Learned estimates of DFT results for known or invented materials.

With ML-r²SCAN, we obtain for Mn2RhPd9 [P4/mmm] an average interband contribution to Im(ε) in the 800–2500 nm range of 49.3.
Calculations on Sc4AgSb [F-43m] with ML-r²SCAN yield an average interband contribution to Im(ε) in the 800–2500 nm range of 33.4.